# Estimates from a network trained on simulations for known or invented materials (not simulated directly)

[ML-r2SCAN+D3] Te43Se57 glass (remark: a learned potential made the glass): E_form = 0.08 eV atom⁻¹
[ML-r2SCAN, quasi-harmonic to first order] MgTe2 (Pnnm): average linear CTE at 300 K (r2SCAN) = 13.2 ppm/K
[ML-r²SCAN] InMgLiF6 (P42nm, tetragonal): bulk modulus K = 76 GPa
[ML-r²SCAN] NiZn4Cu4O9 (C2/m, monoclinic), (1 1 0)-oriented surface: E_vac − E_VBM = 5.09 eV
[ML-r²SCAN] Na2Li3GeMo2O10 (P1, triclinic): formation energy per atom = -2.15 eV atom⁻¹
[ML-HSE06] La2Ni2S5 (P42/m): high-frequency dielectric constant = 8.1
[ML-r2SCAN+rVV10 with HSE06 band edges] 1L BiOBr/Sn (101) (remark: this method failed a lab check): n-type Schottky barrier = -0.35 eV
[ML-r2SCAN+rVV10] SnBa3S5 (P4/ncc, tetragonal), at 300 K: lattice thermal conductivity without isotope scattering = 0.78 W/(m K)
[ML-HSE06 + SOC] In0.125Ga0.875As–ZnSe heterointerface on GaAs(001) (remark: this method failed a lab check): valence band step from ZnSe to In0.125Ga0.875As = 0.96 eV
[ML-r2SCAN+rVV10] Pb3O3HBr (Pc, monoclinic): effective hole mass = 2.12 m₀
[ML-r²SCAN] Sn(WO3)2 (Pa-3): high-frequency dielectric constant = 5.59
[ML-r²SCAN] RhMnYC2 (I-4m2, tetragonal): predicted band gap = 0.00 eV
[ML-r2SCAN+rVV10] C10H8F2HgSe2S2 (C2/c, monoclinic): G = 5.2 GPa
[ML-HSE06] Ti3CuPb2Br7Cl7 (P21/c): predicted band gap = 1.98 eV
[ML-r²SCAN] TaMgN2 (I41/amd, tetragonal), Mg–Ta antisite pair, charge: 0: formation energy of a close antisite pair = -0.08 eV
[ML-r²SCAN] AgPt2B2 (I4/mmm, tetragonal): electrical resistivity at 300 K = 11.2 μΩ-cm
[ML-r²SCAN] Ti3P (P6322, hexagonal), (20-21)-oriented surface: workfunction = 3.67 eV
[ML-HSE06] MgAl2S4 (Pnma), Fe on Mg's site (remark: further charges may be stable): (1+/0) level relative to the valence band maximum = 1.00 eV
[ML-r²SCAN] InIrBaGe (P4mm, tetragonal): predicted band gap = 0.00 eV
[ML-r²SCAN] Ca2N on Si(001), with segregated Cl: specific interface energy γ_i = -0.63 J/m2
[ML-r²SCAN] Zr (P6/mmm, hexagonal), Al at infinite dilution: enthalpy of solution from the pure element = -0.75 eV
[ML-r²SCAN] Al6Zn2Pt (Immm, orthorhombic), (1 0 1)-oriented surface: workfunction = 4.40 eV
[an ML model of a dielectric-dependent hybrid + SOC] KTa0.5Sb0.5O3–PbZr0.5Sn0.5O3 heterointerface on SrSnO3(001) (remark: this method failed a lab check): valence band step from PbZr0.5Sn0.5O3 to KTa0.5Sb0.5O3 = -1.08 eV
[ML-r2SCAN+rVV10 with HSE06 band edges] film of RbSmS2 (10-14) on Cu2GeS3 (010) (remark: 4f levels left out): valence band step from Cu2GeS3 to RbSmS2 = -1.03 eV